Estimates for ideal, clean interfaces

Formula & Functional & Remark & Work of separation [J/m²] \\
\hline
rhombohedral Ca$_2$AsI(10$\bar{1}$4) with a cubic TiN(100) overlayer & ML-estimated r2SCAN+rVV10 & this method failed a lab check: work of separation & 0.65 \\
cubic Co$_3$O$_4$(111) with an antifluorite K$_2$Te(111) overlayer & ML-estimated r2SCAN+rVV10 & - & 1.17 \\
orthorhombic GeSe(100) with a rutile-type RuO$_2$(100) overlayer & ML-estimated r2SCAN+rVV10 & this method failed a lab check: work of separation & 1.26 \\
D0a Cu$_3$Al(001) with a cubic ScPt(110) overlayer & ML-estimated r2SCAN+rVV10 & - & 2.68 \\
Pm-3m YbIn(111) on F-43m CdTe(100) & ML-estimated r2SCAN+rVV10 & this method failed a lab check: work of separation & 1.21 \\
trigonal Rb$_2$PtC$_2$(11$\bar{2}$0) with a cubic TbHg(111) overlayer & ML-estimated r2SCAN+rVV10 & this method failed a lab check: work of separation & 1.4 \\
rhombohedral AlF$_3$(0001) with a tetragonal Mo$_5$Si$_3$(101) overlayer & ML-estimated r2SCAN+rVV10 & this method failed a lab check: work of separation & 0.68 \\
I-43d Cu15Si4(110) on P4/mmm FePd(001) & ML-estimated r2SCAN+rVV10 & - & 3.92 \\
Fd-3m NdPt2(110) on Pm-3m LaCd(110) & ML-estimated r2SCAN+rVV10 & - & 2.88 \\
orthorhombic GeS(100) with an orthorhombic BeSiN$_2$(010) overlayer & ML-estimated r2SCAN+rVV10 & - & 0.69 \\
F-43m InAs(100) on F-43m GaN(100) & ML-estimated r2SCAN+rVV10 & - & 2.79 \\
hexagonal CrSi$_2$(10$\bar{1}$0) with a pyrochlore-type La$_2$Zr$_2$O$_7$(110) overlayer & ML-estimated r2SCAN+rVV10 & - & 1.44 \\
rhombohedral Ni$_3$S$_2$(01$\bar{1}$2) with a body-centered cubic Nb(110) overlayer & ML-estimated r2SCAN+rVV10 & - & 3.51 \\
V(110) on ZnGa2O4(001) (spinel structure) & ML-estimated r2SCAN+rVV10 & this method failed a lab check: a work of adhesion's change between two substrates & 2.49 \\
Pnnm Zr2Se(010) on Pm-3m TiTc(110) & ML-estimated r2SCAN+rVV10 & - & 3.44 \\
orthorhombic Ru$_2$Si(001) with an orthorhombic Pd$_3$Te$_2$(110) overlayer & ML-estimated r2SCAN+rVV10 & - & 2.74 \\